Estimated by a model fitted to DFT

ML-r2SCAN+rVV10 gives Ti3B4(001)/copper indium oxide (11-20) (remark: this method failed a lab check: work of separation) a work per unit area to separate the interface into two free surfaces of 2.7 J/m^2. ML-r2SCAN+rVV10 gives iron monostannide (20-21)/Ti2AlN(0001) a work per unit area to separate the interface into two free surfaces of 3.6 J/m^2.